formula & symmetry & case & functional & remark & result \\
\hline
ScBiS3 & P-31m & Sc and Bi on each other's sites, charge: 0 & ML-r2SCAN+rVV10 & - & energy to exchange two nearby atoms 0.37 eV \\
Cu₂C₃N₆H₆I₂ & P2₁/m & - & ML-HSE & - & estimated band gap 3.84 eV \\
Ga1 Si2 Ta5 & I4/mcm & (001) facet & ML-r²SCAN & - & work function 4.24 eV \\
MgAl8 & I4/mmm & (110) surface & ML-r²SCAN & - & surface energy 0.93 J/m² \\
amorphous (SiO₂)₀.₈₄₃(Y₂O₃)₀.₀₄₉(SrO)₀.₀₇₆(Al₂O₃)₀.₀₃₂ & - & - & ML-r²SCAN & a learned potential made the glass & formation energy -3.04 eV/atom \\
amorphous Ga₈As₉Sb₁₅Te₂₀Se₄₈ (at.%) & - & - & an ML model of a learned potential & - & density 5.06 g/cm³ \\
alpha-Cr & - & Mg at infinite dilution & ML-r²SCAN & - & heat of solution from its element 1.29 eV \\
Ga2 Mg1 N4 Sn1 & P4̄2₁c & - & ML-r²SCAN & - & electronic permittivity 5.81 \\
amorphous SiO2/HfO2 with an oxide layer of 75% Ho and 25% In & - & - & ML-r²SCAN & a learned potential made the glass; this method failed a lab check; the HfO2 is largely crystalline & threshold shift -0.281 V \\
Hf1 Si2 Zn1 & P4₂/mmc & (113) facet & ML-r²SCAN & - & surface energy 1.39 J/m² \\
amorphous W₀.₆₁Si₀.₃₉O₁.₁₂N₀.₉₉₃ & - & - & ML-r2SCAN with HSE06's shift & a learned potential made the glass; this method failed a lab check & estimated Tauc gap 3.17 eV \\
Al6 In1 Pt2 & C2/m & - & ML-r²SCAN & - & energy of formation -0.53 eV per atom \\
MoFe2P12 & Pbcn & Fe vacancy, in the growth that favours it most & ML-r2SCAN with HSE06 band edges & further charges may be stable & formation energy with Fermi level in mid gap 3.10 eV \\
amorphous Si₀.₅₈Ti₀.₂₅B₀.₁₇O₁.₃₉₃N₀.₃₄₈ & - & - & ML-r²SCAN & a learned potential made the glass & static dielectric constant 7.14 \\
Cl4 Cs2 O2 U1 & C2/m & - & ML-r2SCAN+rVV10 & - & energy of formation -2.57 eV per atom \\
hexagonal NiSb(0001)/rhombohedral Bi₂Te₃(0001) interface & - & - & ML-r2SCAN+rVV10 with HSE06 band edges & this method failed a lab check & electron barrier -0.64 eV \\